ML-r2SCAN+rVV10 predicts that a bilayer of CrAsS₄ (remark: this method failed a lab check) has a work of separation of 0.263 J/m².